Output of a DFT surrogate for possibly hypothetical materials (not calculations).

Calculations on the NbN(100)/1L-BiOI contact with ML-r2SCAN+rVV10 yield an unrelaxed work of separation W_sep of 0.69 J/m2. With ML-r2SCAN+rVV10, we obtain for monolayer PtSe2 on Cu3Au(111) an unrelaxed work of separation W_sep of 1.06 J/m2. With ML-r2SCAN+rVV10, we obtain for the Cu(100)/1L-SnSe₂ contact an unrelaxed work of separation W_sep of 3.07 J/m2. With ML-r2SCAN+rVV10, we obtain for the IrO₂(110)/1L-PtSe₂ contact an unrelaxed work of separation W_sep of 0.77 J/m2. With ML-r2SCAN+rVV10, we obtain for monolayer PtSe2 on ZrSiS an unrelaxed work of separation W_sep of 0.30 J/m2. Calculations on the Sn(101)/1L-BiOI contact with ML-r2SCAN+rVV10 yield an unrelaxed work of separation W_sep of 0.27 J/m2. With ML-r2SCAN+rVV10, we obtain for monolayer BiOCl on TiC(100) an unrelaxed work of separation W_sep of 0.33 J/m2. Calculations on monolayer MoSi2N4 on Ti2CCl2 with ML-r2SCAN+rVV10 yield an unrelaxed work of separation W_sep of 0.29 J/m2. With ML-r2SCAN+rVV10, we obtain for the PtTe₂/1L-MoS₂ contact an unrelaxed work of separation W_sep of 0.28 J/m2. With ML-r2SCAN+rVV10, we obtain for the PdTe₂/1L-SnS contact an unrelaxed work of separation W_sep of 0.39 J/m2. Calculations on monolayer PdSe2 on Rh(111) with ML-r2SCAN+rVV10 yield an unrelaxed work of separation W_sep of 2.66 J/m2. Calculations on the Co(0001)/1L-GeSe contact with ML-r2SCAN+rVV10 yield an unrelaxed work of separation W_sep of 2.50 J/m2.